Machine-learning estimates, not calculations

Q: What does estimated HSE06 hybrid DFT give for the Mg-O pair (MgSi–OSi) in 4H-silicon carbide (remark: shallow levels aren't counted)?
A: The transition level below conduction band (0/-1) is 1.58 eV.

Task: estimate the ML-predicted HSE06 hybrid DFT result for the Be-Cd pair (BeHf–CdHf) in m-hafnium oxide (remark: shallow levels aren't counted).
Answer: transition level above valence band (+1/0) 0.5 eV

Q: What does ML-estimated HSE06 hybrid DFT give for the Re-Ta pair (ReB–TaB) in hexagonal boron nitride?
A: The binding energy (positive if they attract) (Re_B(+1) + Ta_B(+2) → Re_B–Ta_B(+3)) is -0.84 eV.

Q: What does ML-predicted HSE06 hybrid DFT give for Ba on Ge's site next to N on O's site in rutile GeO2 (P42/mnm) (remark: shallow levels aren't counted)?
A: The transition level above valence band (+3/+1) is 1.13 eV.

Q: What does estimated HSE06 hybrid DFT give for Lu migration by the vacancy mechanism in Al2O3 (R-3c) (corundum, on Al's site, paired with a vacancy of Al, charge -3)?
A: The migration barrier is 2.52 eV.

Q: What does ML-estimated HSE06 hybrid DFT give for the Be-Si pair (BeLa–SiLa) in hexagonal lanthanum oxide?
A: The binding energy (positive if they attract) (Be_La(+1) + Si_La(+1) → Be_La–Si_La(+2)) is 0.68 eV.

Task: estimate the estimated HSE06 hybrid DFT result for the In-Te pair (InGe–TeGe) in alpha-germanium.
Answer: binding energy (positive if they attract) (between neutral defects) 1.63 eV

Task: estimate the ML-predicted HSE06 hybrid DFT result for W on C's site next to interstitial Li in C (Fd-3m).
Answer: binding energy (positive if they attract) (Fermi level at mid-gap) 1.11 eV

Q: What does estimated HSE06 hybrid DFT give for the Ca-S pair (CaZn–SO) in wurtzite zinc oxide (#186)?
A: The binding energy (positive if they attract) (Fermi level at mid-gap) is -0.3 eV.

Q: What does ML-predicted r2SCAN meta-GGA give for migration of the $\mathrm{F_{Ni}}$–$\mathrm{V_{Ni}}$ pair in fcc nickel?
A: The migration barrier is 0.97 eV.

Q: What does surrogate r2SCAN meta-GGA give for Ge hopping between interstitial positions in rhombohedral lithium tantalate (2+ charge state)?
A: The migration barrier is 1.37 eV.

Task: estimate the ML-predicted HSE06 hybrid DFT result for K on Al's site next to Sc on Al's site in wurtzite AlN (P63mc).
Answer: binding energy (positive if they attract) (K_Al(-2) + Sc_Al(0) → K_Al–Sc_Al(-2)) 0.05 eV

Q: What does ML-HSE06 hybrid DFT give for the Cu-La pair (CuGa–LaIn) in CuAu-I ordered In$_{0.5}$Ga$_{0.5}$As (an ordered alloy)?
A: The binding energy (positive if they attract) (Cu_Ga(-1) + La_In(0) → Cu_Ga–La_In(-1)) is 0.09 eV.

Q: What does estimated HSE06 hybrid DFT give for B on Ga's site next to Na on Ga's site in β-Ga2O3 (C2/m)?
A: The binding energy (positive if they attract) (B_Ga(0) + Na_Ga(-1) → B_Ga–Na_Ga(-1)) is 0.86 eV.

Task: estimate the ML-r2SCAN meta-GGA result for migration of the $\mathrm{Be_{N}}$–$\mathrm{V_{N}}$ pair in rock-salt titanium nitride.
Answer: migration barrier 3.68 eV

Q: What does ML-predicted HSE06 hybrid DFT give for the vacancy-Co pair ($\mathrm{V_{Zr}}$–$\mathrm{Co_{i}}$) in ordered Hf$_{0.5}$Zr$_{0.5}$O$_{2}$ (#7) (an ordered alloy)?
A: The binding energy (positive if they attract) (v_Zr(-4) + Co_i(+1) → v_Zr–Co_i(-3)) is 2.28 eV.

Q: What does ML-predicted HSE06 hybrid DFT give for the Mg-C pair ($\mathrm{Mg_{Zr}}$–$\mathrm{C_{i}}$) in baddeleyite (zirconia)?
A: The binding energy (positive if they attract) (Fermi level at mid-gap) is 3.07 eV.

Task: estimate the surrogate HSE06 hybrid DFT result for the Na-vacancy pair (NaHf–VHf) in zircon-type hafnium silicate.
Answer: binding energy (positive if they attract) (Na_Hf(-3) + v_Hf(-2) → Na_Hf–v_Hf(-5)) -1.06 eV

Q: What does ML-predicted r2SCAN meta-GGA give for Sb hopping between interstitial positions in bulk 2H-molybdenum disulfide (3+ charge state)?
A: The migration barrier is 1.49 eV.

Task: estimate the surrogate HSE06 hybrid DFT result for the Sr-F pair ($\mathrm{Sr_{Ga}}$–$\mathrm{F_{i}}$) in zinc-blende gallium arsenide (#216).
Answer: binding energy (positive if they attract) (Fermi level at mid-gap) 0.2 eV

Q: What does ML-HSE06 hybrid DFT give for As on Si's site next to Cl on Si's site in diamond cubic Si (Fd-3m)?
A: The binding energy (positive if they attract) (As_Si(+1) + Cl_Si(0) → As_Si–Cl_Si(+1)) is 1.15 eV.

Q: What does surrogate r2SCAN meta-GGA give for migration of the $\mathrm{Ba_{Ga}}$–$\mathrm{V_{Ga}}$ pair in wurtzite gallium nitride (4- charge state)?
A: The migration barrier is 2.68 eV.

Q: What does ML-predicted HSE06 hybrid DFT give for the Mg-Zn pair (MgW–ZnW) in 2H-tungsten disulfide (#194)?
A: The binding energy (positive if they attract) (Mg_W(0) + Zn_W(0) → Mg_W–Zn_W(0)) is 1.2 eV.

Task: estimate the ML-estimated HSE06 hybrid DFT result for a pair made of a substitutional B impurity at the Ge site and vanadium in an interstitial position in zinc-blende Si$_{0.5}$Ge$_{0.5}$ (#216) (an ordered alloy).
Answer: binding energy (positive if they attract) (B_Ge(-1) + vanadium_i(+1) → B_Ge–vanadium_i(0)) 0.52 eV